Estimated by a model fitted to DFT

estimated r²SCAN+rVV10 predicts that F-43m CdS(110) on an Imma BaPbO3(100) substrate has a W_sep of 1.24 J m-2.
estimated r²SCAN+rVV10 predicts that P-3m1 Ba5Nb4O15(0001) on a P3121 GeO2(10-10) substrate has a W_sep of 0.95 J m-2.
estimated r²SCAN+rVV10 gives a Pb(001) coating on Ti5Si3(10−10) (remark: this method has passed no lab check, and failed one on pairs that react) a W_sep of 1.5 J m-2.
estimated r²SCAN+rVV10 gives Fm-3m Co2FeAl(110) on a Cmcm Pd3Te2(010) substrate a W_sep of 2.64 J m-2.
estimated r²SCAN+rVV10 predicts that Fm-3m Ar(100) on a Pnma GeSe(100) substrate has a W_sep of 0.15 J m-2.
estimated r²SCAN+rVV10 predicts that Pm-3m AuZn(110) on Fm-3m ErAs(100) has a W_sep of 1.42 J m-2.
estimated r²SCAN+rVV10 gives I4/mmm CaO2(001) on a P42/mnm MgSb2O6(100) substrate a W_sep of 0.62 J m-2.
estimated r²SCAN+rVV10 predicts that C2/m CuAl(001) on a Fm-3m GeTe(110) substrate (remark: this method failed a lab check: work of separation) has a W_sep of 1.4 J m-2.
estimated r²SCAN+rVV10 gives I4/mcm Mo5Si3(110) on an Immm Ti3B4(001) substrate a W_sep of 3.51 J m-2.
estimated r²SCAN+rVV10 predicts that a La(001) coating on ZnO(10−10) (remark: this method failed a lab check: a work of adhesion's change between two substrates) has a W_sep of 1.86 J m-2.
estimated r²SCAN+rVV10 gives C2/m NbTe2(20-1) on a Fm-3m SrF2(110) substrate (remark: this method failed a lab check: work of separation) a W_sep of 0.27 J m-2.
estimated r²SCAN+rVV10 gives I4/mcm Fe2B(211) on a Pm-3m ErMg(100) substrate a W_sep of 3.29 J m-2.
estimated r²SCAN+rVV10 predicts that Pm-3m Sc3InN(111) on a F-43m SiC(111)B substrate (remark: this method failed a lab check: work of separation) has a W_sep of 4.47 J m-2.
estimated r²SCAN+rVV10 gives Pm-3m PrHg(100) on a C2/c Bi2Se3O10(100) substrate (remark: this method failed a lab check: work of separation) a W_sep of 5.08 J m-2.
estimated r²SCAN+rVV10 predicts that P63/mmc NiSb(10-10) on a Fm-3m Cu(111) substrate has a W_sep of 1.78 J m-2.
estimated r²SCAN+rVV10 gives I4/mmm ZrH2(101) on a P63/mmc Tm(10-10) substrate a W_sep of 2.36 J m-2.
estimated r²SCAN+rVV10 predicts that Im-3m Cs(100) on a P4/mmm TaRu(101) substrate has a W_sep of 1.04 J m-2.
estimated r²SCAN+rVV10 gives I4/m Ti5Te4(110) on a Cmcm TaB(001) substrate a W_sep of 1.88 J m-2.
estimated r²SCAN+rVV10 gives Fm-3m NaF(100) on a P21/c La2SiO5(100) substrate a W_sep of 0.77 J m-2.
estimated r²SCAN+rVV10 predicts that Ibam Ti6Ge5(010) on a P-3m1 Nd2O2Se(01-11) substrate (remark: this method failed a lab check: work of separation) has a W_sep of 1.04 J m-2.
estimated r²SCAN+rVV10 gives Fd-3m ZrMo2(100) on a Fm-3m TiC(100) substrate a W_sep of 3.27 J m-2.
estimated r²SCAN+rVV10 predicts that F-43m BeS(111)A on P4/nmm LaOF(101) has a W_sep of 1.32 J m-2.
estimated r²SCAN+rVV10 gives Fm-3m Cu(111) on P-421m BaS3(001) (remark: this method failed a lab check: work of separation) a W_sep of 1.58 J m-2.
estimated r²SCAN+rVV10 predicts that Fddd SrN6(011) on a R-3m RbTbS2(10-14) substrate has a W_sep of 0.32 J m-2.
estimated r²SCAN+rVV10 predicts that P4/nmm PrOCl(001) on a Fdd2 PtF4(110) substrate has a W_sep of 0.97 J m-2.
estimated r²SCAN+rVV10 gives Fm-3m VH2(111) on a P21 HfZrO4(102) [ferroelectric hafnia (210)] substrate (remark: this method failed a lab check: work of separation) a W_sep of 1.12 J m-2.
estimated r²SCAN+rVV10 predicts that Amm2 BaTiO3(100) on an Immm RbO(001) substrate has a W_sep of 0.66 J m-2.
estimated r²SCAN+rVV10 predicts that Cmmm BiTi8O7(010) on an I41md TaAs(001) substrate has a W_sep of 2.88 J m-2.
estimated r²SCAN+rVV10 predicts that P-6m2 TaN(10-10) on a F-43m Li2AgSb(100) substrate (remark: this method failed a lab check: work of separation) has a W_sep of 1.35 J m-2.
estimated r²SCAN+rVV10 gives P6/mmm SrAg5(0001) on a P63/mmc Nb2AlC(0001) substrate a W_sep of 3.11 J m-2.
estimated r²SCAN+rVV10 predicts that P-3m1 ZrTe2(0001) on a Pm-3m CoAl(110) substrate has a W_sep of 1.01 J m-2.
estimated r²SCAN+rVV10 gives P63/m PrBr3(10-11) on Fm-3m BaO(100) a W_sep of 0.26 J m-2.